Within ML-DFT (r2SCAN), Y2Au on InP(001) is found to have an energy per unit interface area of -1.67 J m⁻².

the TiS/AlSb(001) interface was studied in ML-DFT (r2SCAN), where its energy per unit interface area equals 0.75 J m⁻².

Y2Au on 4H-SiC(000-1) was studied in ML-DFT (r2SCAN), where its energy per unit interface area equals 1.27 J m⁻².

Within ML-DFT (r2SCAN), the HfAl3/AlGaN2(10-10) interface is found to have an energy per unit interface area of 0.93 J m⁻².

Within ML-DFT (r2SCAN), the RhSi/AlGaN2(000-1) interface is found to have an energy per unit interface area of 1.68 J m⁻².

ScZn on β-Ga2O3(-201) was studied in ML-DFT (r2SCAN), where its energy per unit interface area equals -4.44 J m⁻².

the PtGa2/4H-SiC(000-1) interface was studied in ML-DFT (r2SCAN), where its energy per unit interface area equals 1.59 J m⁻².

the Fe3Si/O-terminated diamond(001) interface was studied in ML-DFT (r2SCAN), where its energy per unit interface area equals -0.89 J m⁻².

the ReSi/6H-SiC(000-1) interface was studied in ML-DFT (r2SCAN), where its energy per unit interface area equals 1.95 J m⁻².

Within ML-DFT (r2SCAN), TaSn2 on ZnS(110) is found to have an energy per unit interface area of 0.84 J m⁻².

the V2B3/ZnSe(001) interface was studied in ML-DFT (r2SCAN), where its energy per unit interface area equals 2.02 J m⁻².

the ScGa2/InAs(001) interface was studied in ML-DFT (r2SCAN), where its energy per unit interface area equals 0.21 J m⁻².

the Nb3Ge/InGaP2(001) interface was studied in ML-DFT (r2SCAN), where its energy per unit interface area equals -0.10 J m⁻².

Within ML-DFT (r2SCAN), the HfW2/3C-SiC(001) interface is found to have an energy per unit interface area of 1.81 J m⁻².

the PdBi2/AlGaSb2(110) interface was studied in ML-DFT (r2SCAN), where its energy per unit interface area equals 0.54 J m⁻².

the PtGa2/Cd2SeTe(001) interface was studied in ML-DFT (r2SCAN), where its energy per unit interface area equals 0.72 J m⁻².

Within ML-DFT (r2SCAN), the Yb3Ge5/AlN(0001) interface is found to have an energy per unit interface area of 1.91 J m⁻².

the TaRh3/AlAs(110) interface was studied in ML-DFT (r2SCAN), where its energy per unit interface area equals 0.69 J m⁻².

Within ML-DFT (r2SCAN), RhSi on β-Ga2O3(100) is found to have an energy per unit interface area of 1.16 J m⁻².

Within ML-DFT (r2SCAN), the LaRh2/Si(111) interface is found to have an energy per unit interface area of -1.14 J m⁻².

RuO2 on 4H-SiC(000-1) was studied in ML-DFT (r2SCAN), where its energy per unit interface area equals -3.48 J m⁻².

the ErAs/H-terminated diamond(111) interface was studied in ML-DFT (r2SCAN), where its energy per unit interface area equals 0.29 J m⁻².

Within ML-DFT (r2SCAN), Mo3Ga on GaAs(110) is found to have an energy per unit interface area of 1.53 J m⁻².

the YZn12/O-terminated diamond(001) interface was studied in ML-DFT (r2SCAN), where its energy per unit interface area equals -2.92 J m⁻².

Within ML-DFT (r2SCAN), Ti5Si3 on ZnTe(001) is found to have an energy per unit interface area of 0.84 J m⁻².

the PtBi2/AlGaSb2(001) interface was studied in ML-DFT (r2SCAN), where its energy per unit interface area equals 0.55 J m⁻².

the AuIn2/Ge(110) interface was studied in ML-DFT (r2SCAN), where its energy per unit interface area equals 0.75 J m⁻².

the Mo2B/AlSb(001) interface was studied in ML-DFT (r2SCAN), where its energy per unit interface area equals 1.49 J m⁻².

Within ML-DFT (r2SCAN), the NiSi2/c-BN(001) interface is found to have an energy per unit interface area of 3.44 J m⁻².

ErS on Ge(001) was studied in ML-DFT (r2SCAN), where its energy per unit interface area equals 0.50 J m⁻².

Within ML-DFT (r2SCAN), Ta5Si3 on α-Ga2O3(0001) is found to have an energy per unit interface area of 0.02 J m⁻².

Within ML-DFT (r2SCAN), Pb on In2AsP(001) is found to have an energy per unit interface area of 0.51 J m⁻².